Machine-learning estimates, not calculations

Q: What does ML-r2SCAN+rVV10 give for LaCuO₂(01-12)/Nb₂Se₉(001)?
A: The work of separation is 0.38 J/m².

Q: What does ML-r2SCAN+rVV10 give for Pt₂Ge(10-11)/Nb₄N₅(001)?
A: The work of separation is 1.95 J/m².

Q: What does ML-r2SCAN+rVV10 give for the interface between Cu₃Au(111) and HfC(001) (remark: this method has passed no lab check, and failed one on pairs that react)?
A: The work of separation is 2.34 J/m².

Q: What does ML-r2SCAN+rVV10 give for ZrSi₂(010)/FeAl₃Si₂(001)?
A: The work of separation is 3.04 J/m².

Task: estimate the ML-r2SCAN+rVV10 result for Nd₂O₃(0001)/Si(111).
Answer: work of separation 1.45 J/m²

Q: What does ML-r2SCAN+rVV10 give for P63/mcm Sc5Si3(0001) on P63/mmc TlInS2(0001) (remark: this method failed a lab check: work of separation)?
A: The work of separation is 1.59 J/m².

Q: What does ML-r2SCAN+rVV10 give for AlB₂(0001)/Nd₂O₂Se(0001) (remark: this method failed a lab check: work of separation)?
A: The work of separation is 1.26 J/m².

Q: What does ML-r2SCAN+rVV10 give for V₆C₅(0001)/β-Co(100)?
A: The work of separation is 5.44 J/m².

Q: What does ML-r2SCAN+rVV10 give for cubic CdSe(110)/InAs(110)?
A: The work of separation is 1.14 J/m².

Task: estimate the ML-r2SCAN+rVV10 result for ScPd₃(111)/ScPt₃(111).
Answer: work of separation 4.25 J/m²

Q: What does ML-r2SCAN+rVV10 give for Cmcm ZrSi(001) on Pnma TiB(101)?
A: The work of separation is 3.22 J/m².

Q: What does ML-r2SCAN+rVV10 give for TiGa₃(101)/NaI(100) (remark: this method failed a lab check: work of separation)?
A: The work of separation is 0.36 J/m².

Q: What does ML-r2SCAN+rVV10 give for Mg₃Sb₂(0001)/GaAs(111)B?
A: The work of separation is 1.22 J/m².

Task: estimate the ML-r2SCAN+rVV10 result for Ba(110) on LaScO3(010) (orthorhombic perovskite structure) (remark: this method failed a lab check: a work of adhesion's change between two substrates).
Answer: work of separation 1.27 J/m²

Task: estimate the ML-r2SCAN+rVV10 result for LaZn(110)/InGaSb₂(112) [zincblende (110)] (remark: this method failed a lab check: work of separation).
Answer: work of separation 1.65 J/m²

Q: What does ML-r2SCAN+rVV10 give for P63/mmc Ti3Al(0001) on C2/c Ta2O5(100) (remark: this method failed a lab check: work of separation)?
A: The work of separation is 2.93 J/m².